Task: estimate the ML-r2SCAN result for the potassium barium radium fluoride K₄BaRaF₈ (space group Cc).
Answer: estimated band gap 6.52 eV

Task: estimate the ML-r2SCAN result for Eu₂Mg₆Ba intermetallic (space group P6/mmm).
Answer: estimated band gap 0.00 eV